Estimated by a model fitted to DFT

We ran ML-predicted HSE06 on a nearest-neighbor pair of interstitial Li and Ge replacing an Al atom in w-AlN and found that its charge-conserving binding energy for Ge_Al(-1) + Li_i(+1) → Ge_Al–Li_i(0) is 1.19 eV.
When Ga on Ge's site next to Ga on O's site in rutile GeO2 (P42/mnm) is calculated with ML-estimated HSE06, the binding energy of the complex formed via Ga_Ge(-1) + Ga_O(0) → Ga_Ge–Ga_O(-1) is 0.17 eV.
We ran surrogate HSE06 on interstitial Ga diffusion in ZnS (F-43m) (zinc-blende, charge +1) and found that its activation energy for migration is 0.96 eV.
We ran estimated HSE06 on a complex of B at a Ga site and a Cu atom at an interstitial site in wurtzite GaN and found that its complex binding energy, B_Ga(0) + Cu_i(+1) → B_Ga–Cu_i(+1) is 0.83 eV.